According to ML-DFT-HSE06, a v<sub>Mn</sub> center in RuMn<sub>3</sub>BaF<sub>11</sub> [P6<sub>3</sub>] (remark: further charges may be stable) has a (+1/0) donor level above the valence band of 0.32 eV. At the ML-DFT-r2SCAN level, Zn<sub>3</sub>ZrLaSb<sub>7</sub>O<sub>18</sub> [I-42d] shows a high-frequency relative permittivity of 4.67. According to ML-r2SCAN+D3, a-Te<sub>0.59</sub>Al<sub>0.18</sub>S<sub>0.16</sub>Ga<sub>0.07</sub> (remark: a learned potential made the glass) has a predicted energy gap excluding band tails of 1.16 eV. At the ML-r2SCAN+rVV10 level, ordered Mg<sub>0.5</sub>Zn<sub>0.5</sub>S [Pmc2<sub>1</sub>] shows an effective mass of electrons of 0.245 mₑ. According to ML-DFT-r2SCAN, CoAs<sub>2</sub>Ir<sub>2</sub>SeS<sub>2</sub> (001) [Pm] has a surface formation energy of 0.85 J/m2. At the ML-DFT-r2SCAN level, Pd<sub>2</sub>Fe<sub>3</sub>W [P4/mmm] shows a predicted band gap E<sub>g</sub> of 0.00 eV. According to ML-DFT-HSE06, Bi3W(PO4)6 [R3] has a predicted band gap E<sub>g</sub> of 0.61 eV. According to ML-DFT-r2SCAN, Mg<sub>3</sub>Sr<sub>5</sub>As<sub>2</sub>O<sub>5</sub> (12-1) [P1] has an ionization potential (IP) of 3.01 eV. According to ML-r2SCAN+U, ordered Rb<sub>2</sub>Ba<sub>0.75</sub>Sr<sub>0.25</sub>O<sub>3</sub> [Pc] has a formation energy of -1.70 eV/atom. At the ML-r2SCAN+rVV10 with HSE06 band edges level, a hexagonal Mg(10-11)/hexagonal BN(0001) Schottky contact (remark: this method failed a lab check) shows an n-type Schottky barrier of 2.17 eV. According to ML-DD-RSH-CAM, a W<sub>Ta</sub> center in TaLi<sub>3</sub>O<sub>4</sub> [C2/c] (remark: further charges may be stable) has a (+1/0) donor level above the valence band of 5.12 eV. At the ML-r2SCAN+U level, Mn<sub>2</sub>Li<sub>4</sub>Si<sub>3</sub>O<sub>10</sub> [C2/c] (remark: without LO-TO splitting) shows a top zone-centre optical mode of 1043 cm-1.